Estimated by a model fitted to DFT

{"formula": "c-Si", "case": "one Bi atom in place of a host Si atom directly beside Cu at an interstitial site", "xc": "ML-HSE06", "binding energy at E_F = mid-gap [eV]": -0.39}
{"formula": "α-GaN", "case": "Hf-on-Ga substitution immediately neighbouring P at a site normally held by N", "xc": "surrogate HSE06", "binding energy of the +1 complex [eV]": -0.22}
{"formula": "alpha-quartz SiO2", "case": "one N atom in place of a host O atom and a single N interstitial side by side", "xc": "estimated HSE06", "Fermi-level-dependent binding energy at the valence band's top [eV]": 1.46}
{"formula": "crystalline InGaZnO4, with Ga and Zn ordered in rows", "case": "substitutional Hf on the Zn sublattice beside substitutional Br on the O sublattice", "xc": "estimated HSE06", "energy gain upon Br_O(+1) + Hf_Zn(+2) → Br_O–Hf_Zn(+3) [eV]": -0.79}
{"formula": "SiGe, ordered as zinc blende (the real alloy is random)", "case": "Li occupying one Ge site directly beside a single P atom replacing Ge", "xc": "surrogate HSE06", "charge-neutral pair binding energy [eV]": 1.67}
{"formula": "bixbyite In2O3", "case": "nearest-neighbor pair of a Mn_i interstitial and Mo in place of one In atom", "xc": "estimated HSE06", "binding energy at E_F = the host's own trapped hole's level [eV]": -3.41}
{"formula": "β-Si3N4", "case": "Ba-on-Si substitution next to Ti at a site normally held by Si", "xc": "ML-predicted HSE06", "binding energy evaluated at mid-gap [eV]": 0.49}
{"formula": "cubic GaAs", "case": "complex of a Si_As substitution and W replacing a Ga atom", "xc": "surrogate HSE06", "equilibrium binding energy at the conduction band's bottom [eV]": 0.19}
{"formula": "cassiterite (SnO2)", "case": "one Ti atom in place of a host Sn atom in the first coordination shell of substitutional Be on the Sn site", "xc": "estimated HSE06", "pair binding energy at total charge +1 [eV]": 0.59}
{"formula": "fluorite CaF2", "case": "complex of a single Ag atom replacing Ca and a single Y atom replacing Ca at nearest-neighbour separation", "xc": "ML-predicted HSE06", "binding energy of the pair in charge state -1 [eV]": 0.67}
{"formula": "ZnTe", "sg": "F-43m", "case": "P_Zn-Cr_i pair", "xc": "ML-estimated HSE06", "binding energy in the neutral charge state [eV]": 0.79}
{"formula": "wurtzite ZnO", "sg": "P63mc", "case": "C_O-V_O pair", "xc": "estimated HSE06", "complex binding energy, C_O(0) + v_O(+1) → C_O–v_O(+1) [eV]": 1.01}
{"formula": "alpha-SnO", "sg": "P4/nmm", "case": "Lu substituting for Sn with Ag on the Sn sublattice as its nearest neighbour", "xc": "ML-predicted HSE06", "binding energy with pair and constituents neutral [eV]": 0.46}
{"formula": "α-Al2O3", "case": "Al monovacancy immediately neighbouring Cd substituting for Al", "xc": "ML-estimated HSE06", "pair binding energy at total charge -2 [eV]": 0.24}
{"formula": "cubic BN", "case": "Mn_B substitution paired with an O atom at an interstitial site", "xc": "ML-predicted HSE06", "energy lowering upon pairing, Mn_B(-1) + O_i(-1) → Mn_B–O_i(-2) [eV]": 1.31}
{"formula": "rhombohedral perovskite LaAlO3", "case": "P_La-Ti_Al pair", "xc": "estimated HSE06", "pair binding energy (P_La(+2) + Ti_Al(+1) → P_La–Ti_Al(+3)) [eV]": 0.19}
{"formula": "molybdenite (MoS2)", "sg": "P63/mmc", "case": "complex of an interstitial N atom and Li at an interstitial site at nearest-neighbour separation", "xc": "ML-predicted HSE06", "binding energy associated with Li_i(+1) + N_i(0) → Li_i–N_i(+1) [eV]": 0.39}
{"formula": "rutile GeO2", "case": "Ga occupying one Ge site and the Ga_Ge substitutional defect side by side", "xc": "ML-predicted HSE06", "binding energy (positive if they attract) (between neutral defects) [eV]": 0.65}
{"formula": "4H-SiC", "case": "tin atom occupying a silicon site beside a F_C substitution", "xc": "estimated HSE06", "binding energy (positive if they attract) (F_C(+3) + Sn_Si(0) → F_C–Sn_Si(+3)) [eV]": 0.47}
{"formula": "bixbyite Sc2O3", "case": "O_i defect directly beside Fe at an interstitial site", "xc": "ML-estimated HSE06", "binding energy (positive if they attract) (between neutral defects) [eV]": 3.6}
{"formula": "zinc-blende InP", "sg": "F-43m", "case": "Mg in place of one In atom next to a Na atom occupying an In site", "xc": "ML-HSE06", "binding energy, neutral complex from neutral partners [eV]": 0.36}
{"formula": "zinc-blende ZnS", "case": "1NN complex of Ti substituting for Zn with Y substituting for Zn", "xc": "estimated HSE06", "binding energy of the neutral pair [eV]": 0.55}
{"formula": "monoclinic HfO2", "case": "In on Hf's site next to interstitial Fe", "xc": "surrogate HSE06", "binding energy (positive if they attract) (In_Hf(-1) + Fe_i(+1) → In_Hf–Fe_i(0)) [eV]": 0.49}
{"formula": "C", "sg": "Fd-3m", "case": "Ni interstitial beside Be on the C site", "xc": "estimated HSE06", "equilibrium binding energy at the valence band's top [eV]": 3.51}